Machine-learning estimates, not calculations

crystal & symmetry & system & theory & result \\
\hline
baddeleyite-type HfO2 & - & Li_i-N_i pair & surrogate HSE06 & complex binding energy with E_F at the host's own trapped hole's level -0.15 eV \\
wurtzite GaN & P63mc & C occupying one Ga site adjacent to one Cu atom in place of a host Ga atom & ML-predicted HSE06 & binding energy of the complex formed via C_Ga(+1) + Cu_Ga(0) → C_Ga–Cu_Ga(+1) 1.09 eV \\